These calculated values have been blurred a little, so none is exact

With approximate DFT-HSE06, we obtain for a F_O-Va_Ge pair in rutile GeO2 (remark: F_O–v_Ge can rearrange into a lower defect; v_Ge can rearrange into a lower defect) a binding energy Eb ((F_O-Va_Ge) (q = -2) formed from F_O (q = +1) + Va_Ge (q = -3), positive if bound) of 3.14 eV.
Calculations on a Va_B-H_i pair in c-AsB with approximate DFT-HSE06 yield a binding energy Eb ((Va_B-H_i) (q = -1) formed from Va_B (q = -1) + H_i (q = 0), positive if bound) of 2.53 eV.